Within ML-r2SCAN, AlCu on amorphous HfSiO4 (remark: a learned potential made the glass) is found to have a work of separation with slabs frozen at the interface geometry of 1.01 J/m2. crystalline Mo$_3$ZrN$_4$ on SiO$_2$ was studied in ML-r2SCAN (remark: a learned potential made the glass), where its work of separation with slabs frozen at the interface geometry equals 1.07 J/m2. Within ML-r2SCAN, Zn$_3$Zr on Al$_2$O$_3$ (remark: a learned potential made the glass) is found to have a work of separation with slabs frozen at the interface geometry of 1.20 J/m2. Within ML-r2SCAN, crystalline Nb$_3$Al on HfO$_2$ (remark: a learned potential made the glass) is found to have a work of separation with slabs frozen at the interface geometry of 2.79 J/m2.